Surrogate-model predictions

{"compound": "hafnon, HfSiO4", "system": "Ti(i) in the +3 charge state", "method": "ML-r2SCAN", "energy barrier for diffusion (excluding formation) [eV]": 0.64}
{"compound": "InGaZnO4", "space_group": "P2/m", "system": "La on Zn's site next to Si on In's site, an ordered alloy", "method": "ML-predicted HSE06", "reaction energy gain for La_Zn(+1) + Si_In(+1) → La_Zn–Si_In(+2) [eV]": 0.04}
{"compound": "monoclinic Ga2O3", "system": "complex of lanthanum substituting for gallium and sulfur on the oxygen site", "method": "ML-HSE06", "binding energy (positive if they attract) (Fermi level at the conduction band's bottom) [eV]": -0.24}
{"compound": "wurtzite GaN", "system": "1NN complex of the Be-on-Ga substitution with substitutional Zr on the Ga site", "method": "ML-estimated HSE06", "binding energy with the Fermi level at mid-gap [eV]": 0.6}
{"compound": "SrTiO3", "space_group": "I4/mcm", "system": "-2 state of Te on interstitial sites, tetragonal", "method": "ML-estimated r2SCAN", "rate-limiting migration barrier [eV]": 1.47}
{"compound": "SiGe, ordered as zinc blende (the real alloy is random)", "system": "complex of substitutional Hf on the Si sublattice and P in place of one Ge atom", "method": "ML-HSE06", "pair binding energy at total charge +1 [eV]": 0.41}
{"compound": "4H-SiC", "space_group": "P63mc", "system": "vanadium (V, which isn't a vacancy) on C's site next to a vacancy of C", "method": "ML-DFT-HSE06", "remark": "shallow levels aren't counted", "ε(3+/2+) − Ev [eV]": 0.64}
{"compound": "ZrO2", "space_group": "P42/nmc", "system": "vanadium migration by the interstitial mechanism, tetragonal, charge +1", "method": "ML-HSE06", "migration barrier [eV]": 2.29}
{"compound": "hexagonal La2O3", "system": "Mg replacing a La atom beside C at a La site", "method": "ML-estimated HSE06", "remark": "shallow levels aren't counted", "+3/+2 charge-state transition energy above the VBM [eV]": 0.45}
{"compound": "cubic diamond (C)", "system": "single Sb atom replacing C next to S on the C sublattice", "method": "ML-predicted HSE06", "reaction energy gain for S_C(0) + Sb_C(+1) → S_C–Sb_C(+1) [eV]": 0.3}
{"compound": "zinc-blende GaP", "space_group": "F-43m", "system": "Y in place of one Ga atom paired with a Cr_i interstitial", "method": "surrogate HSE06", "energy gain upon Y_Ga(0) + Cr_i(+1) → Y_Ga–Cr_i(+1) [eV]": 0.24}
{"compound": "α-Al2O3", "system": "1NN complex of Ga at a site normally held by O with one Nb atom in place of a host Al atom", "method": "estimated HSE06", "remark": "shallow levels aren't counted", "E(+2/+1) − E_VBM [eV]": 2.72}